Estimated by a model fitted to DFT

Ga2O3 (space group C2/m), migration of interstitial Co, β-phase, charge 0; estimated r2SCAN; migration barrier 0.11 eV
Ge (space group Fd-3m), vacancy-mediated F_Ge (V_Ge partner) in charge state -1, diamond-cubic; ML-estimated HSE06; diffusion barrier 1.71 eV
2H-MoS2 (space group P63/mmc), Re_Mo-Re_Mo complex; ML-estimated HSE06 (remark: shallow levels aren't counted); energy of the +2/+1 transition below the conduction band bottom 1.01 eV
monoclinic HfO2 (space group P21/c), vacancy of O next to interstitial vanadium (V, which isn't a vacancy); ML-HSE06 (remark: shallow levels aren't counted); transition level above valence band (+5/+4) 1.99 eV
TiO2 (space group I41/amd), interstitially diffusing Fe in the 0 charge state, anatase; ML-r2SCAN; migration barrier 0.84 eV
β-Si3N4 (space group P63/m), C_i defect as a nearest neighbour of Ag on the Si sublattice; estimated HSE06; pair binding energy at total charge -5 -1.74 eV
Au (space group Fm-3m), vacancy-mediated Cu diffusion, fcc, on Au's site, paired with a vacancy of Au; estimated r2SCAN; migration barrier 0.48 eV
diamond cubic silicon, complex of a H interstitial defect and a vanadium interstitial defect; surrogate HSE06; association energy (energy released on pairing) for neutral pair from neutral constituents 2.19 eV
monoclinic ZrO2 (space group P21/c), As occupying one O site immediately neighbouring Hf at a site normally held by Zr; ML-estimated HSE06 (remark: shallow levels aren't counted); ε(+2/+1) referenced to the valence band edge 2.28 eV
wurtzite GaN, lithium on the gallium site beside a lanthanum atom occupying a gallium site; ML-HSE06; binding energy of the +1 complex 1.59 eV
orthorhombic YF3, Zr atom at an interstitial site with charge +2; ML-predicted HSE06; activation energy for migration 1.74 eV
α-quartz SiO2, Li_Si substitutional defect immediately neighbouring Al substituting for Si; surrogate HSE06; binding energy (positive if they attract) (Al_Si(-1) + Li_Si(-2) → Al_Si–Li_Si(-3)) -1.14 eV
wurtzite AlN, nearest-neighbor pair of Sc in place of one Al atom and Fe substituting for Al; estimated HSE06; binding energy of the 0 complex 0.05 eV
2H-WSe2, Ti atom occupying a W site beside a C_W substitution; surrogate HSE06; binding energy (positive if they attract) (between neutral defects) 0.42 eV
HfSiO4 (space group I41/amd), vacancy-mediated I_O (V_O partner), q = +1, zircon-type; ML-predicted HSE06; migration barrier 4.56 eV
crystalline InGaZnO4, with Ga and Zn ordered in rows, Re on In's site next to Si on O's site; ML-HSE06; complex binding energy for total charge +2 2.09 eV
BN (space group F-43m), 1NN complex of the Ta_B substitutional defect with one Mn atom in place of a host B atom; ML-HSE06; binding energy with pair and constituents neutral 3.11 eV
ZnTe, S interstitial with charge -2, zinc-blende; ML-estimated r2SCAN; diffusion barrier 1.25 eV
bixbyite In2O3 (space group Ia-3), Lu on In's site next to interstitial F; estimated HSE06 (remark: shallow levels aren't counted); E_C − ε(0/-1) 1.6 eV
SiGe, ordered as zinc blende (the real alloy is random), B_Si substitution next to an oxygen atom occupying a silicon site; ML-predicted HSE06; binding energy (positive if they attract) (B_Si(-1) + O_Si(+2) → B_Si–O_Si(+1)) 0.62 eV
MgO (space group Fm-3m), Hf on Mg's site next to interstitial K; surrogate HSE06; binding energy (positive if they attract) (Hf_Mg(+1) + K_i(+1) → Hf_Mg–K_i(+2)) -0.32 eV
diamond, Al_C-F_i complex; ML-estimated HSE06; binding energy (positive if they attract) (Al_C(+1) + F_i(-1) → Al_C–F_i(0)) 2.94 eV
wurtzite ZnO (space group P63mc), substitutional Mg on the Zn sublattice beside substitutional In on the Zn sublattice; ML-HSE06; binding energy at E_F = the valence band's top -0.01 eV
4H-SiC (space group P63mc), 1NN complex of F at a site normally held by C with the F-on-C substitution; estimated HSE06 (remark: shallow levels aren't counted); transition level above valence band (+4/+2) 0.7 eV
GaP (space group F-43m), Mn(i) in charge state 0, zinc-blende; ML-HSE06; migration barrier 0.51 eV
alpha-quartz GeO2 (space group P3121), first-neighbour pair formed by Ti substituting for Ge and a vacancy left by a missing O atom; ML-predicted HSE06; pair binding energy at total charge +2 0.54 eV
zinc-blende GaAs, nearest-neighbor pair of a Fe_Ga substitution and a Fe_Ga substitution; surrogate HSE06; binding energy at E_F = the valence band's top 0.2 eV
zinc-blende ZnS, Ag_Zn-N_S complex; estimated HSE06 (remark: shallow levels aren't counted); position of the -1/-2 level above the VBM 1.39 eV
cubic GaSb, one F atom in place of a host Sb atom in the first coordination shell of one Te atom in place of a host Sb atom; ML-estimated HSE06 (remark: shallow levels aren't counted); ε(+1/-1) above the valence band maximum 0.47 eV
zinc-blende CdTe, vacancy-assisted Sc on Cd sites (with V_Cd) [-1]; estimated r2SCAN; migration enthalpy 1.17 eV
HfZrO4 (space group Pc), gallium substituting for hafnium paired with a fluorine atom at an interstitial site, an ordered alloy; ML-estimated HSE06; energy released by the reaction Ga_Hf(0) + F_i(0) → Ga_Hf–F_i(0) 1.23 eV